Estimated by a model fitted to DFT

ML-predicted r2SCAN gives Br_i^+3 in bulk hexagonal BN a migration barrier of 0.61 eV.

surrogate HSE06 predicts that the -1 state of N_Te + V_Te complex in CdTe (F-43m) (zinc-blende) has a kinetic barrier to long-range diffusion of 1.93 eV.

ML-estimated HSE06 predicts that Lu(i)(+1) in C (diamond-cubic) has a migration barrier of 2.94 eV.

ML-predicted HSE06 predicts that vacancy-mediated Ba_Si (V_Si partner), q = -4 in SiC (4H) has a rate-limiting migration barrier of 4.16 eV.

estimated r2SCAN predicts that Sr_Zn + V_Zn complex in the -2 charge state in ZnS (zinc-blende) has a migration barrier of 1.87 eV.

ML-estimated r2SCAN gives interstitial Fe atoms, q = 0 in GeO2 (α-quartz) a rate-limiting migration barrier of 0.42 eV.

estimated r2SCAN meta-GGA gives vanadium migration by the interstitial mechanism in Y3Al5O12 (Ia-3d) (garnet, charge +3) a migration barrier of 1.15 eV.

ML-r2SCAN gives vacancy-mediated As_O (V_O partner) [+3] in monoclinic HfO2 a migration energy of 2.71 eV.